{"compound": "YSc2Zr", "space_group": "C2/m", "method": "ML-r2SCAN", "plasma frequency [eV]": 2.10}
{"compound": "AgMgFeWO6", "space_group": "P2_1", "method": "ML-r2SCAN, quasi-harmonic to first order", "mean linear thermal expansion at 300 K by r2SCAN [10⁻⁶/K]": 9.6}
{"compound": "PtCoO2/Ge (111) interface", "method": "ML-r2SCAN with HSE06 band edges", "remark": "this method failed a lab check", "electron barrier [eV]": 0.36}
{"compound": "glassy Se0.33Ge0.29Te0.25Si0.13", "method": "ML-r2SCAN+rVV10", "remark": "a learned potential made the glass", "Young's modulus [GPa]": 21.5}